Approximate values: calculated results with some random noise added.

Approximate r²SCAN+rVV10 with HSE06 band edges puts the band offset VBM(WSSe) − VBM(WSTe) for the WSTe/WSSe vdW heterojunction (remark: this method failed a lab check: barrier for holes) at about -1.0 eV.
The approximate r²SCAN (VASP, relaxed, spin orbit: False) functional places the change in n-type Schottky barrier height for the In dopant occupying Si site 4 in plane 2 of an amorphous Ti$_{0.50}$Si$_{0.50}$ contact to Si (1 Ti and 4 Si nearest neighbors, sample 7) at about 0.23 eV.
For a system consisting of migration of the $\mathrm{Sn_{Ga}}$–$\mathrm{V_{Ga}}$ pair in gallium antimonide (GaSb) (charge state -2), the approximate HSE06 max. E$_{TS}$ over solute jumps is 1.5 eV.
Approximate dielectric-dependent hybrid+SOC predicts the band offset CBM(Y$_{0.5}$Bi$_{0.5}$Al$_{0.5}$Sc$_{0.5}$O$_3$) − CBM(BaTi$_{0.25}$Ge$_{0.75}$O$_3$) for BaGe$_{0.75}$Ti$_{0.25}$O$_3$/Y$_{0.5}$Bi$_{0.5}$Al$_{0.5}$Sc$_{0.5}$O$_3$, coherently strained to (001)-oriented Y$_{0.5}$Bi$_{0.5}$Al$_{0.5}$Sc$_{0.5}$O$_3$ (remark: this method failed a lab check: barrier for electrons) to be about 1.9 eV.
The approximate HSE06 E$_{rel}$ of an interstitial in the GaAs interior vs. the main interface site for interstitial Cu at the GaAs/Ge(110) interface (at a coverage of 1.46 × 10¹⁴ atoms cm⁻²) (remark: another sort of site lies lower) is 0.26 eV.
The predicted E$_b$ for ($\mathrm{V_{O}}$–$\mathrm{V_{O}}$) (q = +4) from $\mathrm{V_{O}}$ (q = +2) + $\mathrm{V_{O}}$ (q = +2) (positive means attraction) for an oxygen divacancy in theta-alumina (remark: v_O–v_O(+4) has rearranged away from the named sites; v_O–v_O(+4) may not be converged), using approximate PBE0, is about -1.04 eV.
Evaluating the energy of segregation from the bulk for Sb_Si at the a-Ni$_{0.50}$Si$_{0.50}$/Si contact (plane 4, site 3, 4 Si neighbours, sample 4) with approximate HSE06 (VASP, unrelaxed) gives about -1.09 eV.
Density functional theory with approximate r²SCAN with HSE06 band edges puts the Φ$_{Bp}$ for a film of TiC on β-Ga$_2$O$_3$(100) (remark: this method failed its lab check) at 4.38 eV.
Based on approximate HSE06+SOC, the band offset VBM(GaP) − VBM(Al$_{0.25}$Ga$_{0.75}$P) for GaP/Al0.25Ga0.75P on GaP(001) is estimated at about -0.01 eV.
The predicted max. E$_{TS}$ over solute jumps for migration of the $\mathrm{F_{O}}$–$\mathrm{V_{O}}$ pair in bixbyite indium oxide (charge state +1) (remark: r2SCAN's barrier changed by -0.48 eV from the smaller supercell to the larger, so it may not be converged in the cell's size; The final single points moved r2SCAN's barrier by +0.17 eV, so it depends on the k-points, or on which electronic state a run finds; At the lowest form or the saddle a carrier is only weakly bound, and spreads over much of the supercell), using approximate r2SCAN, is 1.15 eV.
The approximate HSE06 result for the metastable (+3/+2) defect level below the bottom of the conduction band of a pair made of a N atom occupying an O lattice site and an In atom occupying a Ga lattice site in monoclinic gallium oxide is about 3.3 eV.
